Estimated by a model fitted to DFT

At the ML-r2SCAN+rVV10 level, Pm-3m ZrRu(100) on Fm-3m YH2(111) shows a work of separation of 3.34 J/m^2.